Surrogate-model predictions

ML-predicted r²SCAN+rVV10 predicts that P6322 Ni3N(0001) on Fddd RuGa2(001) (remark: this method failed a lab check: work of separation) has a work of separation W_sep of 4.4 J m-2.

ML-predicted r²SCAN+rVV10 gives P4/nmm CuMnAs(100) on P6/mmm YGa2(10-11) a work of separation W_sep of 2 J m-2.